Neural-network predictions for known or invented materials:

Calculations on CaCd2Sb2 (space group P-3m1) with ML-r2SCAN+rVV10 yield a longitudinal sound speed of 3.6 km/s.
With ML-r2SCAN, we obtain for monoclinic Pd<sub>6</sub>Co (space group C2/m, monoclinic) a longitudinal sound speed of 4.8 km/s.